{"formula": "a-(B2O3)0.444(La2O3)0.265(HfO2)0.291", "xc": "ML-r2SCAN with HSE06's shift", "remark": "a learned potential made the glass; this method failed a lab check", "estimated Tauc band gap [eV]": 6.2}
{"formula": "a-(SiO2)0.56(HfO2)0.44", "xc": "ML-r2SCAN with HSE06's shift", "remark": "a learned potential made the glass; this method failed a lab check", "estimated Tauc band gap [eV]": 6.1}
{"formula": "a-(Ta2O5)0.923(GeO2)0.077", "xc": "ML-r2SCAN with HSE06's shift", "remark": "a learned potential made the glass; this method failed a lab check", "estimated Tauc band gap [eV]": 4.7}
{"formula": "amorphous Te63Bi25Si12 oxide", "xc": "ML-r2SCAN with HSE06's shift", "remark": "a learned potential made the glass; this method failed a lab check", "estimated Tauc band gap [eV]": 3.7}